# Learned estimates of DFT results for materials that may not exist (not simulated directly)

Calculations on Ba6PdP in C2/m with ML-r2SCAN+rVV10 yield a Fermi-surface rms average of vF of 2.48 ×10⁵ m/s.

With ML-DFT-r2SCAN, we obtain for Y₂Pd₄Sn₃As (yttrium palladium tin arsenide) in P4̄m2 a Fermi-surface rms average of vF of 5.71 ×10⁵ m/s.

With ML-r2SCAN+rVV10, we obtain for ZnNi₃S₄ (zinc nickel sulfide) in P3m1 a Fermi-surface rms average of vF of 2.73 ×10⁵ m/s.

With ML-DFT-r2SCAN, we obtain for Sc₃Ge₇Ga₂ in C2/m a Fermi-surface rms average of vF of 5.93 ×10⁵ m/s.

Calculations on MgFe5S8 in I-4m2 with ML-DFT-r2SCAN yield a Fermi-surface rms average of vF of 1.59 ×10⁵ m/s.

Calculations on SnNi3Pd2 in P-3m1 with ML-DFT-r2SCAN yield a Fermi-surface rms average of vF of 3.41 ×10⁵ m/s.

With ML-DFT-r2SCAN, we obtain for Y₆Sc₃Ge₂P₅ in C2/m a Fermi-surface rms average of vF of 2.81 ×10⁵ m/s.

Calculations on SiNi₄Sn₃Mo₄ in P4/mmm with ML-DFT-r2SCAN yield a Fermi-surface rms average of vF of 2.76 ×10⁵ m/s.

Calculations on BaVGa₅SnGe₂Ir in P2/m with ML-DFT-r2SCAN yield a Fermi-surface rms average of vF of 4.31 ×10⁵ m/s.

Calculations on Pd4Al in I4/m with ML-DFT-r2SCAN yield a Fermi-surface rms average of vF of 5.50 ×10⁵ m/s.

With ML-DFT-r2SCAN, we obtain for Rh5Ir in Cmmm a Fermi-surface rms average of vF of 6.13 ×10⁵ m/s.

With ML-DFT-r2SCAN, we obtain for SrIn₃Si₃NiPd in P1 a Fermi-surface rms average of vF of 6.66 ×10⁵ m/s.

Calculations on Ni₅AuGa₄ intermetallic in P4/mmm with ML-DFT-r2SCAN yield a Fermi-surface rms average of vF of 6.32 ×10⁵ m/s.

Calculations on Sc₂BiSb (scandium bismuth antimonide) in R3̄m with ML-DFT-r2SCAN yield a Fermi-surface rms average of vF of 6.68 ×10⁵ m/s.

Calculations on B3CoGaCuAl3 in P-6 with ML-DFT-r2SCAN yield a Fermi-surface rms average of vF of 6.09 ×10⁵ m/s.

With ML-DFT-r2SCAN, we obtain for Y5Zn4 in I4/mmm a Fermi-surface rms average of vF of 2.67 ×10⁵ m/s.

Calculations on Re₃Zn₂ intermetallic in R3̄m with ML-DFT-r2SCAN yield a Fermi-surface rms average of vF of 5.52 ×10⁵ m/s.

Calculations on Ti₄ZnGa₃ intermetallic in P4/mmm with ML-DFT-r2SCAN yield a Fermi-surface rms average of vF of 4.51 ×10⁵ m/s.

With ML-DFT-r2SCAN, we obtain for ThNi₇ intermetallic in P3̄m1 a Fermi-surface rms average of vF of 2.32 ×10⁵ m/s.

With ML-DFT-r2SCAN, we obtain for Pt5CdP in P4/mmm a Fermi-surface rms average of vF of 5.47 ×10⁵ m/s.

With ML-DFT-r2SCAN, we obtain for Sr₄ZnIn intermetallic in P4/mmm a Fermi-surface rms average of vF of 4.79 ×10⁵ m/s.

Calculations on KMgMnAs₂ (potassium magnesium manganese arsenide) in I4̄m2 with ML-DFT-r2SCAN yield a Fermi-surface rms average of vF of 4.16 ×10⁵ m/s.

Calculations on NdIr₄B₄ (neodymium iridium boride) in P4₂/n with ML-DFT-r2SCAN yield a Fermi-surface rms average of vF of 3.26 ×10⁵ m/s.

Calculations on WRh2Pt6 in P42/mnm with ML-DFT-r2SCAN yield a Fermi-surface rms average of vF of 3.58 ×10⁵ m/s.

Calculations on Ba5Rh in Pmma with ML-DFT-r2SCAN yield a Fermi-surface rms average of vF of 2.64 ×10⁵ m/s.

With ML-DFT-r2SCAN, we obtain for Ti₄CoIn intermetallic in P4/mmm a Fermi-surface rms average of vF of 3.13 ×10⁵ m/s.

With ML-DFT-r2SCAN, we obtain for YAuZn₂ intermetallic in Cmcm a Fermi-surface rms average of vF of 5.44 ×10⁵ m/s.

With ML-DFT-r2SCAN, we obtain for Zr₅AsTi₄ in Immm a Fermi-surface rms average of vF of 1.87 ×10⁵ m/s.

Calculations on YAg₅Sb₂ (yttrium silver antimonide) in Immm with ML-DFT-r2SCAN yield a Fermi-surface rms average of vF of 6.62 ×10⁵ m/s.

Calculations on MgNb8GaRuAu in P2/m with ML-DFT-r2SCAN yield a Fermi-surface rms average of vF of 2.99 ×10⁵ m/s.

Calculations on Sc₄Pd₂Au intermetallic in R3̄m with ML-DFT-r2SCAN yield a Fermi-surface rms average of vF of 3.42 ×10⁵ m/s.

Calculations on Ca₂Re₃Si₄ (calcium rhenium silicide) in P4₁2₁2 with ML-DFT-r2SCAN yield a Fermi-surface rms average of vF of 1.99 ×10⁵ m/s.